Output of a DFT surrogate for real and hypothetical materials (not first-principles results).

[ML-r²SCANh] Si2S (space group Cmcm): energy of formation = -0.30 eV/atom
[ML-DFT (r2SCAN)] glassy Si0.76Sc0.24O1.637N0.162 (remark: a learned potential made the glass): estimated gap with tail states = 3.69 eV
[ML-hybrid DFT (HSE06)] tantalum copper selenide (TaCuSe9) (space group P21/c), (21-1) surface, from the bulk band edges: ionization energy = 5.53 eV
[an ML model of a learned potential] amorphous Si78Al17La5 oxide: density = 2.47 g/cm³
[ML-hybrid DFT (HSE06)] (310) MgSiP2 surface (space group Pna21), from the bulk band edges: ionization energy = 5.98 eV
[ML-DFT (r2SCAN)] (100) Pa3Ti7Mn3Nb6Fe surface (space group Fm-3m): surface energy = 1.97 J/m2
[ML-r²SCAN+rVV10] MgAlAsTe (space group R3m): bulk modulus = 55 GPa
[ML-r²SCAN+rVV10 with HSE06 band edges] cubic Li2Te(110) with a cubic CdS(110) overlayer: valence offset (film less substrate) = -0.77 eV
[ML-DFT (r2SCAN)] V6In2Ni3Pt9Rh4 (space group I-4m2): energy of formation = -0.48 eV/atom
[ML-r²SCAN+rVV10] magnesium manganese telluride (MgMnTe2) (space group P-4m2), neutral vacancy on the Te sublattice, in the tellurium-rich limit: defect formation energy = 3.99 eV
[ML-r²SCAN+rVV10] lithium francium antimonide (LiFr2Sb) (space group Fm-3m): hole mass = 0.88 m_e
[ML-hybrid DFT (HSE06)] Sr4In6O13 (space group Iba2), (100) surface, from the bulk band edges: ionization energy = 6.00 eV
[ML-r²SCAN+rVV10 with HSE06 band edges] GeAs2S5 (space group P2/c), vacancy on the S sublattice, defect formation energy minimized over growth conditions (remark: further charges may be stable): formation energy with Fermi level in mid gap = 0.88 eV
[ML-r²SCAN with HSE06 band edges] Co3B on InP(110) (remark: this method failed a lab check): electron barrier = 0.25 eV
[ML-DFT (r2SCAN)] intermetallic Mg3Pt5Be (space group P-62m): shear modulus = 54 GPa
[ML-hybrid DFT (HSE06)] (010) Mg2CdSnTe2Se2 surface (space group Fmm2), from the bulk band edges: ionization energy = 5.15 eV